* Ba2LaPaO6 (Fm-3m, No. 225): ML-r²SCAN (remark: without LO-TO splitting) highest phonon wavenumber at q = 0 (without LO–TO splitting) 709 1/cm
* CuZnAs2O7 (P1, No. 1): ML-r2SCAN+U (remark: without LO-TO splitting) highest phonon wavenumber at q = 0 (without LO–TO splitting) 918 1/cm
* RbNaCuP (Pmmn, No. 59): ML-r2SCANh (remark: without LO-TO splitting) highest phonon wavenumber at q = 0 (without LO–TO splitting) 356 1/cm
* HfLa2Ni4Sb4 (I-42m, No. 121): ML-r²SCAN (remark: without LO-TO splitting) highest phonon wavenumber at q = 0 (without LO–TO splitting) 227 1/cm
* AgRuTeO6 (P-31c, No. 163): ML-r²SCAN (remark: without LO-TO splitting) highest phonon wavenumber at q = 0 (without LO–TO splitting) 659 1/cm
* Sr2ZrF8 (Pnma, No. 62): ML-r²SCAN (remark: without LO-TO splitting) highest phonon wavenumber at q = 0 (without LO–TO splitting) 547 1/cm
* AgHgBr3 (P21/m, No. 11): ML-r2SCAN+D4 (remark: without LO-TO splitting) highest phonon wavenumber at q = 0 (without LO–TO splitting) 200 1/cm
* LaZr5 (Cmcm, No. 63): ML-r²SCAN (remark: without LO-TO splitting) highest phonon wavenumber at q = 0 (without LO–TO splitting) 182 1/cm
* Ba3Ta2Cd2TeS8 (Amm2, No. 38): ML-r2SCAN+rVV10 (remark: without LO-TO splitting) highest phonon wavenumber at q = 0 (without LO–TO splitting) 424 1/cm
* TiV2O5 (P31m, No. 157): ML-r2SCAN+U (remark: without LO-TO splitting) highest phonon wavenumber at q = 0 (without LO–TO splitting) 741 1/cm
* LaTa6B9C (R-3m, No. 166): ML-r²SCAN (remark: without LO-TO splitting) highest phonon wavenumber at q = 0 (without LO–TO splitting) 855 1/cm
* Ba2(PO4)I (Pbca, No. 61): ML-r²SCAN (remark: without LO-TO splitting) highest phonon wavenumber at q = 0 (without LO–TO splitting) 1101 1/cm
* CaMnIrO5 (C2/c, No. 15): ML-r²SCAN (remark: without LO-TO splitting) highest phonon wavenumber at q = 0 (without LO–TO splitting) 755 1/cm
* NaSiNbO5 (P222, No. 16): ML-r²SCAN (remark: without LO-TO splitting) highest phonon wavenumber at q = 0 (without LO–TO splitting) 1075 1/cm
* Zr3Fe8Si (R3m, No. 160): ML-r²SCAN (remark: without LO-TO splitting) highest phonon wavenumber at q = 0 (without LO–TO splitting) 373 1/cm
* Ni3GeO5 (P-31m, No. 162): ML-r2SCAN+U (remark: without LO-TO splitting) highest phonon wavenumber at q = 0 (without LO–TO splitting) 678 1/cm